Estimates, from a fitted model

Columns: ML-estimated stiffness coefficient C12 [GPa]; ML-estimated bulk modulus [GPa]; ML-estimated atomic volume [Å³]; ML-estimated room-temperature thermal conductivity [W/(m K)]; ML-estimated energy of formation [eV/atom]
ZrSi2Ru2 146, 190, 15.08, 25, -0.86
Pr0.75Y0.25 23.8, 32.0, 33.8, 10, -0.07
Co0.29Zn0.71O 129, 155, 10.86, 6.6, -1.63
TlSrF3 27.7, 39.8, 19.28, 1.1, -3.13
La0.32Y0.68 26.2, 35.9, 34.2, 10, -0.05
Pr0.9La0.1 21.7, 28.9, 34.8, 8, -0.07
Sb7Au3 57, 80, 25.2, 16, -0.06
BiAgMnTe3 30.4, 36.5, 28.8, 0.62, -0.30
Al0.64Zn0.16Co6.32W0.88 168, 210, 11.59, 18, -0.08
Ni6Nb5 155, 213, 13.96, 14, -0.24
Ru7Si3 205, 261, 13.11, 11, -0.37
Ti3B 89, 135, 14.30, 16, -0.41
GeC 114, 198, 11.92, 536, 0.12
Nb0.73Mo0.27 144, 194, 17.28, 64, -0.07
Nb0.95Cr0.05P0.95 134, 199, 15.63, 13, -1.00
Fe2.925Ca0.081Mg0.069Al1.9Si3O10.8S1.2 97, 139, 11.57, 3.3, -2.61
Ce2GaP3 38.2, 79, 23.3, 2.2, -1.30
Se0.24Te0.76 9.4, 20.1, 31.3, 1.4, -0.04
tetragonal Nb2Ni2HoSb [#139] 105, 138, 17.51, 9, -0.52
cubic Ga0.04Fe0.96In2O4 [#227] 137, 166, 12.60, 6.7, -1.79
Zr0.25Ti0.75O2 131, 177, 10.72, 3.2, -3.39
BaAgF3 45.4, 57, 17.26, 1.2, -2.89
NaBaF3 31.0, 55, 15.58, 2.7, -3.71
YCo2B2C 144, 192, 10.87, 25, -0.49